| crystal | symmetry | functional | Δn |
|---|---|---|---|
| AlFe2V3O12 | P-4 | ML-HSE06, on the structure from r²SCAN+U, of the electrons alone, at long wavelengths | 0.04 |
| Ra4Ca2Hf5TiO18 | C2/m | ML-r²SCAN, of the electrons alone, at long wavelengths | 0.02 |
| Gd3Mg2Sc3ZnTeO15 | P-1 | ML-r²SCAN | 0.05 |
| Ta2W2O11 | P213 | ML-r²SCAN+U, of the electrons alone, at long wavelengths | 0.00 |
| LiMnS2 | Pnnm | ML-r²SCAN | 0.72 |
| Ba2TiNb4PtO16 | C2/m | ML-HSE06 | 0.12 |
| Bi2MnO4 | Cmce | ML-HSE06 | 0.12 |
| Li14H5O2F5 | F222 | ML-r²SCAN, of the electrons alone, at long wavelengths | 0.01 |
| Rb2ZnSi3O8 | P21 | ML-HSE06, of the electrons alone, at long wavelengths | 0.01 |
| Y2AlV4PtO16 | C2/m | ML-HSE06, on the structure from r²SCAN+U, of the electrons alone, at long wavelengths | 0.15 |
| PTeI | R3m | ML-HSE06+D3, of the electrons alone, at long wavelengths | 1.28 |
| LiScAgBiS4 | R-3m | ML-HSE06 | 0.30 |
| Cu2Ta3NbO11 | Cc | ML-HSE06 | 0.09 |
| RbSbO3 | R-3 | ML-r²SCANh, of the electrons alone, at long wavelengths | 0.13 |
| Mn3Zn6NiPdF21 | P21 | ML-HSE06 | 0.04 |
| K2NiAlF7 | Imma | ML-HSE06 | 0.00 |
| K2Cu5Si4O14 | C2/m | ML-HSE06 | 0.16 |
| Cs2Li(NH2)3 | P42/m | ML-r²SCAN | 0.02 |
| LiAlV4O12 | C2/c | ML-r²SCAN | 0.11 |
| Cd2GeAs4 | Pnma | ML-r²SCAN and r²SCAN+rVV10 | 0.28 |
| Sr3LiAg2SbSeS12 | P-1 | ML-r²SCAN | 0.28 |
| Ba2SnO4 | Ama2 | ML-r²SCAN and r²SCAN+rVV10 | 0.03 |
| cubic perovskite LaCrO3 | - | ML-r²SCAN | 0.01 |
| Y3CoO6 | Cmc21 | ML-HSE06, on the structure from r²SCAN, of the electrons alone, at long wavelengths | 0.09 |